Machine-learning estimates, not calculations

{"compound": "ZrMo2(100) on a PtCoO2(0001) substrate", "method": "ML-predicted r²SCAN+rVV10", "interfacial work of separation [J m⁻²]": 6.41}
{"compound": "Pnma TiB(101) on Pnma GeSe(100)", "method": "ML-predicted r²SCAN+rVV10", "remark": "this method failed a lab check: work of separation", "interfacial work of separation [J m⁻²]": 3.09}
{"compound": "HfO2(101) (tetragonal zirconia type) with a Pt3Sn(111) overlayer", "method": "ML-predicted r²SCAN+rVV10", "remark": "this method failed a lab check: a work of adhesion's change between two substrates", "interfacial work of separation [J m⁻²]": 0.94}
{"compound": "Fm-3m Al(100) on P63/mmc Co(10-10)", "method": "ML-predicted r²SCAN+rVV10", "interfacial work of separation [J m⁻²]": 3.63}
{"compound": "I4/m Ti5Se4(100) on Pm-3m SmRh(110)", "method": "ML-predicted r²SCAN+rVV10", "interfacial work of separation [J m⁻²]": 1.8}
{"compound": "Pnma NiSi(111) on Fm-3m VH2(110)", "method": "ML-predicted r²SCAN+rVV10", "interfacial work of separation [J m⁻²]": 2.89}
{"compound": "Mo(110) on a GaSb(110) substrate", "method": "ML-predicted r²SCAN+rVV10", "remark": "this method failed a lab check: work of separation", "interfacial work of separation [J m⁻²]": 2.62}
{"compound": "HoS(100) on a TmMg(100) substrate", "method": "ML-predicted r²SCAN+rVV10", "interfacial work of separation [J m⁻²]": 1.94}
{"compound": "LaMg3(110) on a ZrMo2(110) substrate", "method": "ML-predicted r²SCAN+rVV10", "interfacial work of separation [J m⁻²]": 2.95}
{"compound": "Cu3Au(100) on a V2C(110) substrate", "method": "ML-predicted r²SCAN+rVV10", "interfacial work of separation [J m⁻²]": 4.07}
{"compound": "MnIr(112) on a ThN(111) substrate", "method": "ML-predicted r²SCAN+rVV10", "interfacial work of separation [J m⁻²]": 3.67}
{"compound": "P4/mbm YB4(110) on Cmcm LaRh(010)", "method": "ML-predicted r²SCAN+rVV10", "interfacial work of separation [J m⁻²]": 3.21}